Rough figures, taken from calculations and perturbed at random

- wurtzite GaN, As on N's site next to C on Ga's site: approximate HSE06 (remark: As_N–C_Ga can rearrange into a lower defect) binding energy associated with As_N(+1) + C_Ga(+2) → As_N–C_Ga(+3) 1.62 eV
- monoclinic HfO2, Ti occupying one Hf site and substitutional In on the Hf site side by side: approximate HSE06 charge-neutral pair binding energy -0.32 eV
- silicon, substitutional S on the Si sublattice beside Al on the Si site: approximate HSE06 pair binding energy at total charge +1 1.72 eV
- monoclinic ZrO2, Ga on Zr's site next to Si on Zr's site: approximate HSE06 binding energy in the neutral charge state 1.05 eV
- α-Al2O3, C_Al-Ga_Al pair: approximate HSE06 energy released by the reaction C_Al(+2) + Ga_Al(0) → C_Al–Ga_Al(+2) 0.23 eV
- 4H-SiC, S_C-V_C complex: approximate HSE06 stabilization energy of the pair in S_C(+1) + v_C(-1) → S_C–v_C(0) 2.98 eV
- bulk hexagonal BN, Al_B-O_N pair: approximate HSE06 binding energy (positive if they attract) (between neutral defects) 1.67 eV
- In2O3, interstitial Sn in the +4 charge state, bixbyite: approximate r2SCAN (remark: In r2SCAN a form with the displaced host atom further from the guest, or the host further rearranged, lies up to 0.9 eV below the lowest compact form; The r2SCAN search in 320 sites also met a path whose top is at only about 1.4 eV; The lowest form's or the saddle's largest moves, in the smaller cell and then in HSE06, add up to over 0.8 Å, so HSE06's value is less sure) diffusion barrier (in all three dimensions) 1.38 eV
- HfZrO4 (Pc), first-neighbour pair formed by an empty Hf lattice site and an empty O lattice site, an ordered alloy: approximate HSE06 (remark: the host may rearrange around v_Hf–v_O(+2); a lower state of v_Hf–v_O(+2) may be missing; v_Hf(0) can rearrange into a lower defect; the host may rearrange around v_Hf(0); v_Hf can rearrange into a lower defect) binding energy (Fermi level at the host's own trapped hole's level) 1.49 eV
- β-Ga2O3, Ge_Ga-S_O pair: approximate HSE06 energy of the +3/+1 transition below the conduction band bottom 2.96 eV
- w-AlN, Ga_Al-Sc_Al complex: approximate HSE06 equilibrium binding energy at mid-gap -0.49 eV
- hexagonal La2O3, mobile interstitial Ga in charge state +1: approximate r2SCAN hopping barrier for long-range diffusion (within the (0 0 1) plane) 1.77 eV
- ZnO (P63mc), mobile interstitial In [+3], wurtzite: approximate r2SCAN (remark: r2SCAN's barrier changed by +0.34 eV from the smaller supercell to the larger, so it may not be converged in the cell's size) energy barrier for diffusion (excluding formation) (within the (0 0 1) plane) 1.32 eV